Surrogate-model predictions for real and hypothetical materials

| crystal | theory | result |
|---|---|---|
| I4/mmm BaO2(001) on Cmc21 Rb2S3(110) | ML-r2SCAN+rVV10 with HSE06 band edges | valence band offset (BaO2 relative to Rb2S3) -1.1 eV |
| GeSb2Te4(0001) on Ba2ZrS4(001) | ML-r2SCAN+rVV10 with HSE06 band edges | valence band offset (GeSb2Te4 relative to Ba2ZrS4) 0.7 eV |
| LiAlGe(110) on RbYS2(10-14) | ML-r2SCAN+rVV10 with HSE06 band edges | valence band offset (LiAlGe relative to RbYS2) 2.6 eV |
| P3121 Se(10-10) on Pmc21 AlGaN2(100) [wurtzite (11-20)] | ML-r2SCAN+rVV10 with HSE06 band edges | valence band offset (Se relative to AlGaN2) 1.2 eV |